Machine-learning estimates, not calculations

| formula | space group | system | functional | result |
|---|---|---|---|---|
| cubic zinc selenide | - | O at the Se position paired with Sc at the Zn position (OSe–ScZn) | ML-estimated hybrid DFT (HSE06) | binding energy of the complex for (O_Se–Sc_Zn)¹⁺ formed from O_Se⁰ + Sc_Zn¹⁺ (> 0 is attractive) 0.3 eV |
| diamond-cubic germanium | - | substitutional Au paired with substitutional C (AuGe–CGe) | estimated hybrid DFT (HSE06) | binding energy of the complex for EF at the CBM (> 0 is attractive) 0.25 eV |
| ZB gallium arsenide | - | Zn at the Ga position paired with an interstitial Cl atom (Zn_Ga–Cl_i) | estimated hybrid DFT (HSE06) | binding energy of the complex for neutral defects (> 0 is attractive) 1.34 eV |
| alpha-quartz SiO2 | P3221 | Sb on Si's site next to Zr on Si's site | ML-estimated hybrid DFT (HSE06) | binding energy of the complex for EF at midgap (> 0 is attractive) 0.08 eV |
| zinc-blende SiGe | F-43m | N on Ge's site next to Zn on Ge's site, an ordered alloy | ML-predicted hybrid DFT (HSE06) | binding energy of the complex for neutral defects (> 0 is attractive) 1.3 eV |
| diamond cubic Si | Fd-3m | Se on Si's site next to interstitial F | surrogate hybrid DFT (HSE06) | binding energy of the complex for (Se_Si–F_i)⁰ formed from Se_Si¹⁺ + F_i¹⁻ (> 0 is attractive) 1.09 eV |
| 4H-SiC | P63mc | Al on C's site next to As on Si's site | surrogate hybrid DFT (HSE06) | binding energy of the complex for neutral defects (> 0 is attractive) 3 eV |
| monoclinic gallium oxide | - | Si at the Ga position paired with an interstitial Na atom (Si_Ga–Na_i) | ML-predicted hybrid DFT (HSE06) | binding energy of the complex for EF at midgap (> 0 is attractive) -0.39 eV |
| ZrSiO4 | I41/amd | B on Zr's site next to interstitial vanadium (V, which isn't a vacancy) | ML-hybrid DFT (HSE06) | binding energy of the complex for (B_Zr–vanadium_i)¹⁻ formed from B_Zr¹⁻ + vanadium_i⁰ (> 0 is attractive) 2.35 eV |
| m-hafnium oxide | - | Al at the Hf position paired with an interstitial Cu atom (Al_Hf–Cu_i) | surrogate hybrid DFT (HSE06) | binding energy of the complex for (Al_Hf–Cu_i)²⁻ formed from Al_Hf¹⁻ + Cu_i¹⁻ (> 0 is attractive) 0.47 eV |
| beta-silicon nitride | P63/m | As at the N position paired with a N vacancy defect (AsN–VN) | ML-predicted hybrid DFT (HSE06) | binding energy of the complex for (As_N–v_N)¹⁻ formed from As_N⁰ + v_N¹⁻ (> 0 is attractive) 1.45 eV |
| monoclinic zirconia | P21/c | Mg at the Zr position paired with Mo at the Zr position (MgZr–MoZr) | surrogate hybrid DFT (HSE06) | binding energy of the complex for (Mg_Zr–Mo_Zr)⁰ formed from Mg_Zr²⁻ + Mo_Zr²⁺ (> 0 is attractive) 1.06 eV |